Estimated by a model fitted to DFT

When Bi(01-12)/Sn(110) is calculated with estimated r2SCAN+rVV10, the work of separation per unit area is 0.84 J/m².